Cu9O10 in P-1 by ML-r2SCAN => bandwidth of spin-wave excitations 217 meV